Estimated by a model fitted to DFT

crystal	functional	remark	work of separation W_sep [J/m²]
trigonal Ti3O(10-10)/cubic TaN(100) interface	estimated r²SCAN+rVV10	-	2.72
rhombohedral NaN3(01-12)/tetragonal Si3Ge(210) [diamond structure (310)] interface	estimated r²SCAN+rVV10	-	0.74
tetragonal Pd4Se(100)/tetragonal ZrH2(101) interface	estimated r²SCAN+rVV10	-	3.13
La(001) on a rutile-type SnO2(110) substrate	estimated r²SCAN+rVV10	this method failed a lab check: a work of adhesion's change between two substrates	3.47